However they are worded, all statements below give machine-learned estimates of the named method's results, not calculations or measurements. Some random noise has been added.

Question: For Ta on Si(001) with the Te_Si substitutional defect at the interface (remark: an idealized interface), what is the dopant segregation energy (best interface site relative to the semiconductor interior, negative if the interface is preferred) in surrogate r2SCAN? Answer: -1.5 eV.
We consider an interstitial Pd atom located at the Si(001)/NbIr (relaxed from COD 2310164) boundary (remark: an idealized interface), for which the surrogate r2SCAN interfacial dopant segregation energy is -1.5 eV.
The surrogate HSE06 functional places the capture energy (drop in energy on adding one neutral interstitial to the neutral cluster) for an interstitial Na atom trapped by a vacant site bordered by two Sn in substitutional positions in Si at about 1.6 eV.
In surrogate r2SCAN+rVV10, the work of adhesion (energy per area to part the interface into relaxed surfaces, leaving the impurity where the energy is lower) associated with the CuAu(101)/SnO2(101) (rutile structure) stack with Mn at a coverage of 3/4 ML between the layers (remark: this method failed a lab check: a work of adhesion's change between two substrates) is 1.86 J/m2.
Our surrogate r2SCAN estimate of the best-site segregation energy for the CuSe2/Ge(111) interface with the In_Ge substitutional defect (remark: an idealized interface) is -1.1 eV.
The surrogate r2SCAN data give the bulk-to-interface segregation energy for Sn at a site normally held by Si located at the Si(001)/RhGe boundary (remark: an idealized interface) as -0.10 eV.
Note on TiN(001) bonded to Ti-ended Ti3SiC2(0001) (312 MAX structure) with 6.2 atoms/nm² of C in between (remark: not checked against measurements): relaxed adhesion energy (work per area to split the interface, minimized over which surface keeps the impurity) with surrogate r2SCAN is about 1.65 J/m².
System: a single Fe atom replacing Ga in the first coordination shell of a single Zr interstitial in β-Ga2O3; functional: surrogate HSE06; defect-pair binding energy (all species neutral, positive for attraction): about 1.83 eV.
We report the surrogate r2SCAN impurity-modified work of separation for W(110) on rock salt-type HfC(001) with a sheet density of 5.8e14 H atoms per cm² where the two meet (remark: not checked against measurements) as about 2.3 J/m2.
The surrogate r2SCAN+rVV10 data give the relaxed work of adhesion for Sn(100) on Sc-ended aluminium diboride-type ScB2(0001) with an amount of S equivalent to 1/2 ML where the two meet (remark: this method has passed no lab check, and failed one on pairs that react) as 0.75 J/m2.
The predicted segregation energy per dopant atom for Ga substituting for Ge at an interface site in the Li/Ge(110) stack (remark: an idealized interface), using surrogate r2SCAN, is -0.9 eV.
The defect-pair binding energy that surrogate HSE06 assigns to the nearest-neighbour configuration of Al at an interstitial site and vanadium at an interstitial site in BN (F-43m) (remark: all defects neutral) is 2.90 eV.
